Surrogate-model predictions

P6/mmm TiB2(0001) on Pm-3n Nb3Pt(100)
functional: ML-predicted r²SCAN+rVV10
W_sep: 5.42 J m⁻²

K2O (111) (Fm-3m)/YI3 (0001) (R-3) stack
functional: ML-predicted r²SCAN+rVV10
W_sep: 0.24 J m⁻²

ThNi2 (0001) (P6/mmm)/LaCd (111) (Pm-3m) stack
functional: ML-predicted r²SCAN+rVV10
W_sep: 3.21 J m⁻²

TiSi2 (001) (Cmcm)/Ni3B (001) (Pnma) stack
functional: ML-predicted r²SCAN+rVV10
W_sep: 4.16 J m⁻²

SrMg (100) (Pm-3m)/LiF (100) (Fm-3m) stack
functional: ML-predicted r²SCAN+rVV10
remark: this method failed a lab check: work of separation
W_sep: 0.33 J m⁻²

NiTe2 (0001) (P-3m1)/ZnAl2O4 (111) (Fd-3m) stack
functional: ML-predicted r²SCAN+rVV10
remark: this method failed a lab check: work of separation
W_sep: 0.95 J m⁻²

P-3m1 HfTe2(0001) on Pnnm PtGe2(110)
functional: ML-predicted r²SCAN+rVV10
W_sep: 0.37 J m⁻²

Mo2GaC (0001) (P63/mmc)/PdS2 (001) (Pbca) stack
functional: ML-predicted r²SCAN+rVV10
remark: this method failed a lab check: work of separation
W_sep: 2.46 J m⁻²